{"formula": "a-Si0.69Zr0.23Hf0.08O2", "xc": "ML-r²SCAN+rVV10", "remark": "a learned potential made the glass", "ρ [g/cm3]": 3.33}
{"formula": "amorphous W87Al13 oxynitride with 30% N", "xc": "ML-r²SCAN+rVV10", "remark": "a learned potential made the glass", "ρ [g/cm3]": 6.77}
{"formula": "amorphous Zn70As23Ga7 oxide", "xc": "ML-r²SCAN+rVV10", "remark": "a learned potential made the glass", "ρ [g/cm3]": 5.20}
{"formula": "a-Zr0.54Ni0.1Si0.26B0.1", "xc": "ML-DFT-r2SCAN", "remark": "a learned potential made the glass", "ρ [g/cm3]": 5.94}
{"formula": "a-Ni0.1Si0.66B0.24", "xc": "ML-DFT-r2SCAN", "remark": "a learned potential made the glass", "ρ [g/cm3]": 4.18}
{"formula": "amorphous Lu85Si15 oxide", "xc": "ML-r²SCAN+rVV10", "remark": "a learned potential made the glass", "ρ [g/cm3]": 8.40}
{"formula": "amorphous niobium titanium oxynitride (Ti/(Nb+Ti) = 0.44, N/(N+O) = 0.5)", "xc": "ML-r²SCAN+rVV10", "remark": "a learned potential made the glass", "ρ [g/cm3]": 4.84}
{"formula": "amorphous BaO–Al₂O₃–Ta₂O₅ (59.2 mol% BaO, 24.6 mol% Al₂O₃, 16.2 mol% Ta₂O₅)", "xc": "ML-r²SCAN+rVV10", "remark": "a learned potential made the glass", "ρ [g/cm3]": 5.37}
{"formula": "a-Al0.59P0.16Si0.16B0.09O1.74", "xc": "ML-r²SCAN+rVV10", "remark": "a learned potential made the glass", "ρ [g/cm3]": 2.67}
{"formula": "amorphous S48P26Hf20Zn6 oxide", "xc": "ML-r²SCAN+rVV10", "remark": "a learned potential made the glass", "ρ [g/cm3]": 3.77}
{"formula": "a-Fe0.69Zr0.13B0.18", "xc": "ML-DFT-r2SCAN", "remark": "a learned potential made the glass", "ρ [g/cm3]": 7.22}
{"formula": "a-Ti0.4Hf0.34Lu0.26O1.87", "xc": "ML-r²SCAN+rVV10", "remark": "a learned potential made the glass", "ρ [g/cm3]": 7.37}
{"formula": "amorphous Ta77Mg17Al6 oxide", "xc": "ML-r²SCAN+rVV10", "remark": "a learned potential made the glass", "ρ [g/cm3]": 7.07}
{"formula": "amorphous La88Ti12 oxide", "xc": "ML-r²SCAN+rVV10", "remark": "a learned potential made the glass", "ρ [g/cm3]": 6.03}
{"formula": "a-Nb0.85Bi0.15O2.35", "xc": "ML-r²SCAN+rVV10", "remark": "a learned potential made the glass", "ρ [g/cm3]": 4.82}
{"formula": "a-Sn0.73Ga0.27O1.865", "xc": "ML-r²SCAN+rVV10", "remark": "a learned potential made the glass", "ρ [g/cm3]": 6.32}
{"formula": "a-La0.86Mg0.14O1.43", "xc": "ML-r²SCAN+rVV10", "remark": "a learned potential made the glass", "ρ [g/cm3]": 5.97}
{"formula": "amorphous hafnium aluminum zirconium oxynitride (Al/(Hf+Al+Zr) = 0.2, Zr/(Hf+Al+Zr) = 0.17, N/(N+O) = 0.47)", "xc": "ML-r²SCAN+rVV10", "remark": "a learned potential made the glass", "ρ [g/cm3]": 8.20}
{"formula": "a-Si0.69Y0.31O1.845", "xc": "ML-r²SCAN+rVV10", "remark": "a learned potential made the glass", "ρ [g/cm3]": 3.26}
{"formula": "a-Ba0.31Al0.31La0.21Si0.17O1.43", "xc": "ML-r²SCAN+rVV10", "remark": "a learned potential made the glass", "ρ [g/cm3]": 4.58}
{"formula": "amorphous gallium silicon yttrium oxynitride (Si/(Ga+Si+Y) = 0.42, Y/(Ga+Si+Y) = 0.15, N/(N+O) = 0.18)", "xc": "ML-r²SCAN+rVV10", "remark": "a learned potential made the glass", "ρ [g/cm3]": 4.02}
{"formula": "a-Al0.33Ge0.39Te0.07Se0.21", "xc": "ML-r²SCAN+rVV10", "remark": "a learned potential made the glass", "ρ [g/cm3]": 4.41}
{"formula": "a-Ta0.43Nb0.31Hf0.16Ge0.1O2.37", "xc": "ML-r²SCAN+rVV10", "remark": "a learned potential made the glass", "ρ [g/cm3]": 6.30}
{"formula": "amorphous Ge42In8Se50", "xc": "ML-r²SCAN+rVV10", "remark": "a learned potential made the glass", "ρ [g/cm3]": 4.99}
{"formula": "amorphous Ti78B13Si9", "xc": "ML-DFT-r2SCAN", "remark": "a learned potential made the glass", "ρ [g/cm3]": 4.48}
{"formula": "a-Sn0.41Ga0.37Si0.22O1.815", "xc": "ML-r²SCAN+rVV10", "remark": "a learned potential made the glass", "ρ [g/cm3]": 5.14}
{"formula": "amorphous Si69Zn31 oxynitride with 12% N", "xc": "ML-r²SCAN+rVV10", "remark": "a learned potential made the glass", "ρ [g/cm3]": 3.06}
{"formula": "a-Ag0.1Ni0.08Te0.77S0.05", "xc": "ML-r²SCAN+rVV10", "remark": "a learned potential made the glass", "ρ [g/cm3]": 6.10}
{"formula": "amorphous Ga35Co26Te5Se34", "xc": "ML-r²SCAN+rVV10", "remark": "a learned potential made the glass", "ρ [g/cm3]": 5.78}
{"formula": "a-In0.61W0.21Mg0.18O1.725", "xc": "ML-r²SCAN+rVV10", "remark": "a learned potential made the glass", "ρ [g/cm3]": 6.54}
{"formula": "a-Hf0.39Zr0.16Zn0.14B0.31", "xc": "ML-DFT-r2SCAN", "remark": "a learned potential made the glass", "ρ [g/cm3]": 10.16}
{"formula": "amorphous Y43Al27Fe16Hf14 oxide", "xc": "ML-r²SCAN+rVV10", "remark": "a learned potential made the glass", "ρ [g/cm3]": 5.44}